R-3m MoB2(10-14) on R3m CsGeI3(11-20), fit 2; ML-r2SCAN+rVV10 with HSE06 band edges (remark: this method failed a lab check); electron barrier height 0.72 eV
Mo<sub>3</sub>Br<sub>6</sub>Cl<sub>2</sub>F<sub>4</sub> (Pm, No. 6); ML-r2SCAN+U+rVV10; average electron effective mass 12.0 m_0
Al2TaO5 (Pmma), (201) surface; ML-r2SCAN; IP 4.10 eV
YIn<sub>3</sub>/N-terminated diamond(001); ML-r2SCAN with HSE06 band edges (remark: this method failed a lab check); electron barrier height 3.36 eV
amorphous Ga<sub>0.49</sub>Al<sub>0.3</sub>Sn<sub>0.21</sub>O<sub>x</sub>; ML-r2SCAN (remark: a learned potential made the glass); DC dielectric constant 11.4
Ni<sub>5</sub>Ge<sub>5</sub>Pt<sub>6</sub> (P-6m2, No. 187); ML-r2SCAN; Drude plasma frequency 3.53 eV
amorphous Hf<sub>0.52</sub>Si<sub>0.22</sub>Ta<sub>0.15</sub>La<sub>0.11</sub>O<sub>x</sub>; ML-r2SCAN+rVV10 (remark: a learned potential made the glass); mass density ρ<sub>m</sub> 7.24 g/cm3
K<sub>2</sub>Sc<sub>2</sub>Tl<sub>6</sub>CdTe<sub>4</sub>Se<sub>4</sub> (P6<sub>3</sub>mc, No. 186); ML-DD-RSH-CAM with spin-orbit coupling; estimated bandgap 1.23 eV
amorphous Co66P20Ba14; ML-r2SCAN (remark: a learned potential made the glass); mass density ρ<sub>m</sub> 6.63 g/cm3
InGaP (In fraction 0.125)/GaSb heterostructure on a (001) GaAs substrate; ML-HSE06 + SOC (remark: this method failed a lab check); E<sub>v</sub>(In<sub>0.125</sub>Ga<sub>0.875</sub>P) - E<sub>v</sub>(GaSb) -1.41 eV
Y<sub>10</sub>Ta<sub>4</sub>Nb<sub>6</sub>Si<sub>5</sub>Ge<sub>5</sub> (P4mm, No. 99); ML-r2SCAN; estimated bandgap 0.00 eV
Pb(110) contact to BiTaO<sub>4</sub>(100), coincidence cell 2; ML-r2SCAN+rVV10 with HSE06 band edges (remark: this method failed a lab check); electron barrier height 0.98 eV